Surrogate-model predictions

| Formula | Method | Remark | Interfacial work of separation [J/m²] |
|---|---|---|---|
| V2AlC(0001) (P63/mmc) covered by LaPd3(111) (Pm-3m) | ML-predicted r2SCAN+rVV10 | - | 3.75 |
| Im-3m Na(100) on Immm RbO(001) | ML-predicted r2SCAN+rVV10 | this method failed a lab check: work of separation | 0.1 |
| SrSi6N8(010) (Imm2) covered by Cu(100) (Fm-3m) | ML-predicted r2SCAN+rVV10 | this method failed a lab check: work of separation | 1.98 |
| AlP(111)B (F-43m) covered by Mg2Si(111) (Fm-3m) | ML-predicted r2SCAN+rVV10 | - | 0.94 |
| P63/mmc Ti(10-10) on Fm-3m PaAs(100) | ML-predicted r2SCAN+rVV10 | - | 3.1 |
| Fm-3m Pt(111) on Cmcm SrSn(010) | ML-predicted r2SCAN+rVV10 | - | 2.43 |
| KBiS2(10-14) (R-3m) covered by FeRh(100) (Pm-3m) | ML-predicted r2SCAN+rVV10 | this method failed a lab check: work of separation | 2.69 |
| Ca(110) (Fm-3m) covered by HoMg(100) (Pm-3m) | ML-predicted r2SCAN+rVV10 | - | 1.42 |
| Pnnm Bi2O2S(021) on F-43m AlAs(111)A | ML-predicted r2SCAN+rVV10 | - | 1.38 |
| Re(0001)/ReB2(10−10) | ML-predicted r2SCAN+rVV10 | this method has passed no lab check, and failed one on pairs that react | 5.24 |
| Fd-3m Si(110) on P-43m Cu3VS4(110) | ML-predicted r2SCAN+rVV10 | - | 1.31 |
| Pt2Ge3(201) (Pnma) covered by Mo3Si(100) (Pm-3n) | ML-predicted r2SCAN+rVV10 | - | 3.54 |
| V3S(110) (I-42m) covered by Nb2B3(010) (Cmcm) | ML-predicted r2SCAN+rVV10 | - | 4.76 |
| Pm-3m ThTe(110) on F-43m AlAs(110) | ML-predicted r2SCAN+rVV10 | this method failed a lab check: work of separation | 1.41 |
| ZnGa2S4(100) (I-4) covered by MgAu(100) (Pm-3m) | ML-predicted r2SCAN+rVV10 | this method failed a lab check: work of separation | 1.18 |
| HfH2(112) (I4/mmm) covered by MgAg(110) (Pm-3m) | ML-predicted r2SCAN+rVV10 | - | 2.14 |
| MoP(10-10) (P-6m2) covered by NbTe2(20-1) (C2/m) | ML-predicted r2SCAN+rVV10 | - | 0.62 |
| P6/mmm ScB2(0001) on P63/mmc CaIn2P2(0001) | ML-predicted r2SCAN+rVV10 | this method failed a lab check: work of separation | 2.52 |
| La4O4Se3(100) (Amm2) covered by Sn(110) (I41/amd) | ML-predicted r2SCAN+rVV10 | this method failed a lab check: work of separation | 0.59 |
| NiAl(110)/TeO2(101) | ML-predicted r2SCAN+rVV10 | this method failed a lab check: a work of adhesion's change between two substrates | 0.88 |
| YOF(0001) (R-3m) covered by RbCl(110) (Fm-3m) | ML-predicted r2SCAN+rVV10 | - | 0.28 |
| CdTe(110) (F-43m) covered by TiW(100) (Fd-3m) [bcc (100)] | ML-predicted r2SCAN+rVV10 | this method failed a lab check: work of separation | 1.82 |
| Ta(110) (Im-3m) covered by BaAg2(011) (Imma) | ML-predicted r2SCAN+rVV10 | - | 1.9 |
| Co2Si(100) (Pnma) covered by Cu(110) (Fm-3m) | ML-predicted r2SCAN+rVV10 | - | 4.32 |